Within ML-DFT-r2SCAN, KGaO2 in Pna2_1, no. 33 is found to have an ε_∞ of 2.85.

Within ML-DFT-HSE06, Mg2C3 in C2/m, no. 12 is found to have an ε_∞ of 6.04.

Within ML-DFT-r2SCAN, RbLiCd3S4 in Cm, no. 8 is found to have an ε_∞ of 4.68.

SrCoAl4O8 in F-43m, no. 216 was studied in ML-DFT-HSE06, where its ε_∞ equals 3.22.

Within ML-r2SCAN and r2SCAN+rVV10, Bi2MnHfS6 in P2_1/c, no. 14 is found to have an ε_∞ of 9.9.

ordered Cs1.5Rb0.5AuH3 in P-3m1, no. 164 was studied in ML-DFT-r2SCAN, where its high-frequency dielectric constant ε_∞ (r2SCAN) equals 3.26.

Within ML-DFT-r2SCAN, ordered Rb2Mg1.5Cd0.5FeH8 in P1, no. 1 is found to have an ε_∞ of 3.53.

ScGaTe2Se in P2_1/m, no. 11 was studied in ML-DFT-r2SCAN, where its high-frequency dielectric constant ε_∞ (r2SCAN) equals 8.7.

ZnSn2O3 in Pnma, no. 62 was studied in ML-DFT-HSE06, where its ε_∞ equals 5.94.

Within ML-DFT-r2SCAN, NaBiTiO4 in Pca2_1, no. 29 is found to have a high-frequency dielectric constant ε_∞ (r2SCAN) of 5.12.

BaMgCrF7 in P2_1/c, no. 14 was studied in ML-DFT-HSE06, where its ε_∞ equals 2.29.

KMgBi in P4/nmm, no. 129 was studied in ML-DFT-r2SCAN, where its high-frequency dielectric constant ε_∞ (r2SCAN) equals 8.2.